Estimates, from a fitted model

# ML-estimated transverse velocity [km/sec]; ML-estimated formation enthalpy [eV/atom]; ML-estimated bulk modulus [GPa]; ML-estimated melting point T_m [K]
Ru20Mn3As6: 2.9, -0.14, 222, 1674
Co0.92Rh0.08: 3.1, -0.01, 189, 1662
SnMgHf (#216): 2.5, -0.36, 80, 1637
Tm0.5Dy0.5 (P63/mmc): 1.7, -0.08, 43.1, 1645
Mn6.79Au0.21C3: 3.4, -0.10, 179, 1591
Zn1.8Cd0.2Si0.44Sn0.55Bi0.01: 2.3, -0.01, 63, 737
Ti0.08Ag0.92ScTe2: 1.8, -0.9, 48.0, 1327
CrAgTe2: 1.6, -0.32, 45.6, 1119